Neural-network predictions for possibly hypothetical materials (not first-principles results)

BaTe4Pt3S4O24 (space group C2, No. 5), T/K = 300
functional: ML-r2SCAN
c-axis lattice thermal conductivity: 1.03 W m⁻¹ K⁻¹

LiCa2AsP2O10 (space group P21), at 300 K
functional: ML-r2SCAN+U
c-axis lattice thermal conductivity: 1.86 W m⁻¹ K⁻¹

Sr3SmRhO6 (space group Cc, No. 9), T/K = 300
functional: ML-r2SCAN
c-axis lattice thermal conductivity: 4.2 W m⁻¹ K⁻¹

YAgSSe (space group P2_1, No. 4), T/K = 300
functional: ML-r2SCAN+rVV10
c-axis lattice thermal conductivity: 1.29 W m⁻¹ K⁻¹

MgCrO3 (space group Pnma, No. 62), T/K = 300
functional: ML-r2SCAN+U
c-axis lattice thermal conductivity: 6.2 W m⁻¹ K⁻¹

Ir3CdAlS7 (space group P6_3, No. 173), T/K = 300
functional: ML-r2SCAN
c-axis lattice thermal conductivity: 4.0 W m⁻¹ K⁻¹

Ba3InS4Br (space group Pnma, No. 62), T/K = 300
functional: ML-r2SCAN+rVV10
c-axis lattice thermal conductivity: 0.75 W m⁻¹ K⁻¹

Ba3Cr2WSe6O3 (space group C2, No. 5), T/K = 300
functional: ML-r2SCAN+U
c-axis lattice thermal conductivity: 1.30 W m⁻¹ K⁻¹

Ca3Hf8Mn4ZnSe24 (space group P2_12_12_1, No. 19), T/K = 300
functional: ML-r2SCAN
c-axis lattice thermal conductivity: 0.81 W m⁻¹ K⁻¹

Tl2Ti(ClO3)6 (space group R-3, No. 148), T/K = 300
functional: ML-r2SCAN
c-axis lattice thermal conductivity: 0.61 W m⁻¹ K⁻¹

BiDySe3 (space group P2_1/m, No. 11), T/K = 300
functional: ML-r2SCAN+rVV10
c-axis lattice thermal conductivity: 1.11 W m⁻¹ K⁻¹

RaMnO(LaO3) (space group Pnma, No. 62), T/K = 300
functional: ML-r2SCAN+U
c-axis lattice thermal conductivity: 2.00 W m⁻¹ K⁻¹

K3Sr8Sb3As2O3 (space group I4mm, No. 107), T/K = 300
functional: ML-r2SCAN+rVV10
c-axis lattice thermal conductivity: 0.84 W m⁻¹ K⁻¹

Rb5SnP3 (space group P21/c), at 300 K
functional: ML-r2SCAN+rVV10
c-axis lattice thermal conductivity: 0.47 W m⁻¹ K⁻¹

Ca2CrSbS6 (space group P2_1/c, No. 14), T/K = 300
functional: ML-r2SCAN+U
c-axis lattice thermal conductivity: 2.69 W m⁻¹ K⁻¹

CuBS2 (space group I-42d), at 300 K
functional: ML-r2SCAN
c-axis lattice thermal conductivity: 12.3 W m⁻¹ K⁻¹